Within ML-GW (G0W0@r²SCAN), CrF6In (space group No. 12) is found to have an estimated Eg of 6.22 eV.

CuLaMgY (space group No. 216) was studied in ML-r²SCAN, where its plasma energy equals 3.50 eV.

Ca6Rh24Y9Yb (space group No. 221) was studied in ML-r²SCAN, where its formation energy per atom equals -0.62 eV per atom.

Within ML-r²SCAN+rVV10 with HSE06 band edges, Mo(110) on KCl(001) (rock salt structure) is found to have a ΦBn of 2.04 eV.

Within ML-r²SCAN+U, Cu3Na6O16P4 (space group No. 220) (remark: without LO-TO splitting) is found to have a maximum zone-center phonon frequency (no LO-TO splitting) of 1140 1/cm.

Bi6CrO12 (space group No. 148) was studied in ML-r²SCAN, where its average linear thermal expansivity at T = 300 K equals 13.1 10⁻⁶/K.

BiPtSn (space group No. 166) was studied in ML-r²SCAN+rVV10, where its plasma energy equals 5.69 eV.

Within ML-r²SCAN, Hf3Ti3Si2C4 (space group P63/mmc) is found to have a bulk modulus B of 194 GPa.

C11H19NO5 (space group No. 4) was studied in ML-r²SCAN+rVV10, where its shear elastic modulus equals 6.7 GPa.

Within ML-r²SCAN, Cs4F3InO2 (space group No. 166) is found to have an electronic part of the relative permittivity (εel) of 2.81.

Ba in Mo at 750 K was studied in ML-r²SCAN, where its free energy change per solute atom on segregation from the bulk to grain boundaries equals -2.52 eV.

Dy3GaMnSe7 (space group No. 173) was studied in ML-r²SCAN (remark: without LO-TO splitting), where its maximum zone-center phonon frequency (no LO-TO splitting) equals 273 1/cm.

A S vacancy (VS) in AgBiCdS3 (space group No. 4) (in the growth that favours it most) was studied in ML-r²SCAN+rVV10 with HSE06 band edges (remark: further charges may be stable), where its energy of defect formation with the Fermi level at the gap centre equals 1.50 eV.

a-SiO2/a-HfO2 (Sn oxide layer, 3.6×10¹⁴ cations cm⁻²) was studied in ML-r²SCAN (remark: a learned potential made the glass; this method failed a lab check; the HfO2 is largely crystalline), where its threshold-voltage change (ΔVTH) equals -0.016 V.

A (1-21) slab of C7H14Ba2N4S2 (space group No. 2) (from the bulk band edges) was studied in ML-r²SCAN+rVV10, where its ionization potential (IP) equals 5.42 eV.

A (001) slab of silver antimony selenide (space group No. 141) was studied in ML-r²SCAN, where its vacuum work function equals 4.57 eV.

amorphous Mg40Si34Ca26 oxide was studied in ML-HSE (remark: a learned potential made the glass), where its estimated Eg including tail states equals 5.22 eV.

Within ML-RPBE, a (100) slab of hafnium mononitride (space group No. 225) is found to have a DFT (RPBE) adsorption energy for H* of -0.47 eV.

Within ML-r²SCAN, a (100) slab of Ba2HfO8Si2 (space group No. 100) is found to have an ionization potential (IP) of 5.81 eV.

Y4GeO3 (space group P63/mmc) was studied in ML-r²SCAN, from the Fermi surface, where its average plasma frequency ωp equals 3.22 eV.

Within ML-LDA, S2Se2V5 (space group No. 12) is found to have a shear elastic modulus of 75 GPa.

a Hg0.4375Cd0.5625S0.8125Te0.1875/GaAs0.625Sb0.375 heterostructure on InP(001) was studied in ML-HSE06 + spin-orbit coupling (remark: this method failed a lab check), where its valence band lineup (first layer measured from the second layer) equals -0.84 eV.

Within ML-r²SCAN, amorphous Hf54Nb46 oxide (remark: a learned potential made the glass) is found to have a zero-frequency dielectric constant of 20.2.

Ag(111) deposited on YTaO4(010) was studied in ML-r²SCAN+rVV10 (remark: this method failed a lab check), where its ideal work of separation equals 0.52 J/m^2.